Machine-learning estimates, not calculations

Al(111) (Fm-3m) grown on BaNbO$_{3}$(100) (Pm-3m) by ML-r2SCAN+rVV10 => work of separation 1.4 J/m²
ZrRu(110) (Pm-3m) grown on CuInS$_{2}$(110) (I-42d) by ML-r2SCAN+rVV10 (remark: this method failed a lab check: work of separation) => work of separation 2.5 J/m²